Machine-learning estimates, not calculations

Formula & Functional & Ideal work of separation (W$_{sep}$) [J/m^2] \\
\hline
R-3m NaTlO$_2$(10-14) on Fm-3m CdO(100) & surrogate r2SCAN+rVV10 & 1.49 \\
I4/mmm La2O2Te(103) on I-42d CuInSe2(110) & surrogate r2SCAN+rVV10 & 0.57 \\